Crystal	Space group	Functional	Elastic stiffness constant C44 [GPa]
Sr2Ca2GeP4	P42/nmc	ML-r²SCAN	25
Ga2NiHf6	P-62m, no. 189	ML-r²SCAN	84
Bi2InGd6Te5S2	C2/m, no. 12	ML-r2SCAN+rVV10	30
In3PbNa3O8	R-3m, no. 166	ML-r²SCAN	34
Ca2FeV3O11	P-1	ML-r2SCAN+U	40
Sc2CuZn	Fm-3m	ML-r²SCAN	61
CaSc2Se2S2	P2/m	ML-r2SCAN+rVV10	39
BaSb3C13	P6/mmm, no. 191	ML-r2SCAN+rVV10	1
La2PtGa3	Fmmm	ML-r²SCAN	30
Sc2GaVO6	R3	ML-r2SCAN+U	58
CuZn2Y2	Immm, no. 71	ML-r²SCAN	27
Zr12Zn33Ga2Ge4Pt3	P-3m1	ML-r²SCAN	62